Estimates, from a fitted model

For each compound: ML-estimated bandgap [eV]; ML-estimated Debye temperature [K]
Cs3Cd2InTe5 = 2.22 120
Li6TbHf3PF26 = 9.13 350
SrTi4Cu3S0.12O11.88 = 1.62 610
GaAs0.28P0.72 = 2.11 410
La0.5Y0.5AgTeS = 1.58 210
CoSbSe3 = 0.82 210
K1.75InSb5.75Se4.51S6.49 = 1.60 180
CsPr0.1Ce0.9Se2 = 2.32 170
S0.08SeTe0.92 = 1.12 150
Na0.3K2.7BiTe3 = 1.14 130
CeErSe3 (Pnma) = 1.12 230
B4Ge1.53Si1.47O12 = 6.64 630
CoSe0.25S0.75O4 = 3.85 450
AgAsO2 = 2.87 230
Hf3MnTl4F18 = 4.82 210
Cs2Tl3CuSe12 = 1.28 140
Sn1.01Pb1.99O4 = 2.66 240
Au0.65Al0.369Ga0.246Ge0.375Se2 (I-42d) = 1.74 190
P0.02As0.98Cl3 = 4.35 150
MnMg1.8Zn0.2N2 = 2.26 580
HfCuN2 (P63/mmc) = 1.59 400
ScAgP2Se5.7Ca0.3 = 1.59 190
ZnTe0.8S0.2 (F-43m) = 2.24 240
K8Te3F8 = 3.01 220